Values estimated by a neural network for materials that may not exist (not first-principles results)

* a-Ge0.16Si0.14S0.7: ML-r2SCAN+D3 (remark: a learned potential made the glass) predicted band gap Eg excluding band-tail states 2.56 eV